Estimates for ideal, clean interfaces

1. Pm-3m NiAl(110) on P63/mmc Nb4AlC3(0001): surrogate r2SCAN+rVV10 work of separation 4.1 J/m²
2. tetragonal Hf5Te4(110) covered by cubic CoSi2(111): surrogate r2SCAN+rVV10 work of separation 1.5 J/m²
3. α-W(110) covered by cubic Cu3Au(111): surrogate r2SCAN+rVV10 work of separation 4 J/m²
4. tetragonal W5Si3(110) covered by tetragonal Mo5Ge3(110): surrogate r2SCAN+rVV10 work of separation 5 J/m²
5. P4/mmm FeNi(100) on P4mm BaTiO3(110): surrogate r2SCAN+rVV10 (remark: this method failed a lab check: work of separation) work of separation 1.5 J/m²
6. fcc Pb(110) covered by fluorite-type DyH2(111): surrogate r2SCAN+rVV10 work of separation 1 J/m²
7. orthorhombic Cu2GeTe3(101) covered by rhombohedral As(0001): surrogate r2SCAN+rVV10 work of separation 0.5 J/m²
8. interface between Cu(001) and NaTaO3(001): surrogate r2SCAN+rVV10 (remark: this method failed a lab check: a work of adhesion's change between two substrates) work of separation 0.9 J/m²